Formula  Theory  Remark  Hole barrier from the first layer into the second [eV]
In0.5625Ga0.4375P/In0.25Ga0.75As on In0.375Al0.625As(001)  ML-HSE06 + SOC  this method failed a lab check  -0.38